Estimates, from a fitted model

Caption: CuMnO4Pd unit cell. ML-estimated work function: 7.44 electron volts.